# Output of a DFT surrogate for possibly hypothetical materials

Formula	Space group	Theory	Remark	Result
junction between In0.75Ga0.25As0.4375P0.5625 and InP on In0.75Al0.25As0.1875P0.8125(001)	-	ML-HSE06 with spin–orbit coupling	this method failed a lab check	hole barrier from the first layer into the second 0.22 eV
Ba5ZrMn2Ge11N22	Pm, no. 6	ML-DFT-HSE06	-	estimated band gap 1.40 eV
Sc4In8C3O9	Cmmm	ML-DFT-r2SCAN	-	phonon-limited resistivity at 300 K 35.7 μΩ cm
Ge–Si–Se glass (41 at.% Ge, 8 at.% Si and 51 at.% Se)	-	an ML model of a learned potential	-	density 4.37 g/cm³
Ti3SnPt2W3O21	Pmc21	ML-DFT-HSE06	-	estimated band gap 2.48 eV
CoHfF6	C2/m, no. 12	ML-r2SCAN+rVV10	-	hole mass 36 m_e
GeYOx glass (Ge:Y = 86:14)	-	an ML model of a learned potential	-	density 3.58 g/cm³
Al-Si-Ta-O-N glass (cation ratio Al:Si:Ta = 48:48:4, N/(N+O) = 0.14)	-	ML-DFT-r2SCAN	a learned potential made the glass	formation energy -2.70 eV/atom
Nb12Cr3Mo3Ru2	P21/m, no. 11	ML-DFT-r2SCAN	-	estimated band gap 0.00 eV
film of Sr3Ti2O7(001) on Bi2Al4O9(010)	-	ML-r2SCAN+rVV10 with HSE06 band edges	-	valence offset (film less substrate) 1.01 eV
SiAlYLaOx glass (Si:Al:Y:La = 84:8:5:3)	-	ML-r2SCAN+rVV10	a learned potential made the glass	density 2.54 g/cm³
FeCl3 in bilayer form	-	ML-r2SCAN+rVV10	this method failed a lab check	work of separation 0.192 J/m²